Approximate values from a learned model for known or invented materials (not calculations):

[ML-DD-RSH-CAM] Ga₂GeO₅ [Cmcm, orthorhombic], magnesium at the gallium position (Mg_Ga) (remark: further charges may be stable): acceptor ionization energy (0/-1) = 2.10 eV
[ML-DD-RSH-CAM] GeIrSe [P21], Se vacancy (remark: further charges may be stable): acceptor ionization energy (0/-1) = 0.88 eV
[ML-r2SCAN with HSE06 band edges] calcium indium oxide (CaIn₂O₄) [Fd3̄m, cubic], lithium at the calcium position (Li_Ca) (remark: further charges may be stable): acceptor ionization energy (0/-1) = 1.13 eV
[ML-HSE06] AlVO4 [P3121], Au on O's site (remark: further charges may be stable): acceptor ionization energy (0/-1) = 4.06 eV